Estimates, from a fitted model

Each compound, then its ML-estimated linear thermal expansion coefficient [ppm/K]
Nd1.92Fe0.08Si2O7 = 7.9
Rh0.7Cr0.3Si2 = 9
Be2TaSb3 = 7.1
Mn6Sn5 = 18
Sn2Ge = 6.3
CuGa5S8 = 9
Hf0.14Ta0.86C0.94 = 7.0
Si2Ni3AgF15 = 15